Ti2Mg3 (space group P4/nmm, #129)
functional: ML-r2SCAN meta-GGA
elastic constant (C66): 23.9 GPa

Ti2TaC3 (space group Pnma, #62)
functional: ML-r2SCAN meta-GGA
elastic constant (C66): 218.1 GPa